{"formula": "RbInMo₂O₈", "sg": "Pnma, #62", "xc": "ML-r2SCAN + spin-orbit coupling", "conduction spin splitting coefficient α [eV Å]": 0.0000}